Estimated by a model fitted to DFT

GaN (P63mc), interstitial Cu atom [+2], wurtzite / estimated r2SCAN / long-range migration barrier 1.08 eV
bulk hexagonal BN, manganese atom at an interstitial site beside carbon on the nitrogen site / estimated HSE06 (remark: shallow levels aren't counted) / +2/+1 ionization level above the VBM 0.53 eV
3C-SiC, Sn occupying one C site and a single Cl interstitial side by side / estimated HSE06 / charge-conserving binding energy for Sn_C(+2) + Cl_i(+1) → Sn_C–Cl_i(+3) -0.18 eV
zinc-blende CdTe, interstitially diffusing W in the 0 charge state / surrogate r2SCAN / kinetic barrier to long-range diffusion 0.93 eV
monoclinic HfO2 (P21/c), interstitial Cr atom and Mo at a site normally held by Hf side by side / surrogate HSE06 (remark: shallow levels aren't counted) / ε(+5/+4) − E_V 1.61 eV
bulk 2H-WS2, single N atom replacing S in the first coordination shell of substitutional Sb on the W site / ML-HSE06 (remark: shallow levels aren't counted) / ε(-1/-2) − E_V 0.81 eV
α-quartz SiO2, single As atom replacing Si directly beside interstitial Na / ML-HSE06 (remark: shallow levels aren't counted) / position of the +1/0 level above the VBM 3 eV
zinc-blende BAs, one Ta atom in place of a host B atom directly beside an extra H atom between lattice sites / surrogate HSE06 (remark: shallow levels aren't counted) / location of ε(+1/0) above the valence band edge 1.23 eV
HfZrO4 (Pc), Ga on Hf's site next to La on Hf's site, an ordered alloy / ML-HSE06 (remark: shallow levels aren't counted) / energy of the 0/-2 transition above the valence band top 1.28 eV
Cu2O (Pn-3m), N interstitial with charge +1, cuprite / ML-estimated HSE06 / migration barrier 1.24 eV
β-Ga2O3, interstitial Na beside La substituting for Ga / ML-predicted HSE06 / complex binding energy for total charge +1 0.14 eV
β-Si3N4 (P63/m), P on N's site next to Se on N's site / ML-predicted HSE06 (remark: shallow levels aren't counted) / +1/-1 ionization level above the VBM 4.42 eV
2H-AlN, Ag-on-Al substitution with the Y-on-Al substitution as its nearest neighbour / estimated HSE06 / E_B (neutral) 0.21 eV
zinc-blende GaAs (F-43m), complex of F at an As site and a Li interstitial / ML-HSE06 / E_B (neutral) 0.67 eV
crystalline InGaZnO4, with Ga and Zn ordered in rows, As-on-O substitution in the first coordination shell of the Na-on-Ga substitution / ML-estimated HSE06 / binding energy of the +4 complex 4.22 eV
rutile SnO2, Cu_Sn-H_i complex / surrogate HSE06 (remark: shallow levels aren't counted) / energy of the +1/0 transition above the valence band top 0.45 eV
ZnTe (F-43m), migration of interstitial gold, zinc-blende, charge -1 / estimated r2SCAN / long-range migration barrier 0.76 eV
rutile TiO2 (P42/mnm, No. 136), interstitial vanadium diffusion, charge state +3 / ML-estimated DFT (r2SCAN) / migration barrier 1.1 eV
monoclinic ZrO2 (P21/c), As_Zr-Y_Zr pair / ML-estimated HSE06 / neutral binding energy 3.42 eV
silicon, cobalt replacing a silicon atom paired with an extra, interstitial lithium atom / estimated HSE06 / binding energy of the complex formed via Co_Si(-1) + Li_i(+1) → Co_Si–Li_i(0) 0.8 eV
In0.5Ga0.5As, with In and Ga in alternate (001) planes (the real alloy is mostly random), complex of an extra, interstitial H atom and a Li_i interstitial / ML-HSE06 (remark: shallow levels aren't counted) / location of ε(+2/0) above the valence band edge 0.5 eV
hafnon, HfSiO4, Cu occupying one Hf site next to an extra F atom between lattice sites / surrogate HSE06 (remark: shallow levels aren't counted) / transition level above valence band (-2/-3) 3.32 eV
SiGe, ordered as zinc blende (the real alloy is random), H_i-Li_i complex / surrogate HSE06 (remark: shallow levels aren't counted) / transition level above valence band (+2/0) 0 eV
B4 ZnO, one Ga atom in place of a host Zn atom directly beside the Sb_Zn substitutional defect / ML-HSE06 (remark: shallow levels aren't counted) / location of ε(+4/+3) above the valence band edge 1.11 eV
cubic diamond (C), Sn_C substitutional defect with the Sb-on-C substitution as its nearest neighbour / estimated HSE06 (remark: shallow levels aren't counted) / energy of the +2/+1 transition below the conduction band bottom 4.94 eV
sapphire (Al2O3), Co_i defect as a nearest neighbour of Na at an interstitial site / estimated HSE06 / energy lowering upon pairing, Co_i(+1) + Na_i(+1) → Co_i–Na_i(+2) -0.19 eV
zinc-blende InP (F-43m), Zn_In-Ni_i pair / surrogate HSE06 (remark: shallow levels aren't counted) / +1/0 thermodynamic level (from VBM) 0.61 eV
bixbyite In2O3, one Mn atom in place of a host In atom in the first coordination shell of an interstitial H atom / estimated HSE06 / defect-pair binding energy for Mn_In(+1) + H_i(+1) → Mn_In–H_i(+2) -0.27 eV
MgO (Fm-3m), Li substituting for Mg directly beside the Fe_i defect / surrogate HSE06 / association energy for Li_Mg(-1) + Fe_i(+2) → Li_Mg–Fe_i(+1) 1.45 eV
Y2O3, interstitial S atoms carrying total charge +2, bixbyite / ML-r2SCAN / migration barrier 1.65 eV
hexagonal La2O3 (P-3m1), P on La's site next to Sr on La's site / ML-HSE06 / binding energy for P_La(+2) + Sr_La(0) → P_La–Sr_La(+2) 0.6 eV
diamond-cubic Ge (Fd-3m), Cr on Ge's site next to interstitial O / surrogate HSE06 / binding energy associated with Cr_Ge(0) + O_i(0) → Cr_Ge–O_i(0) 0.38 eV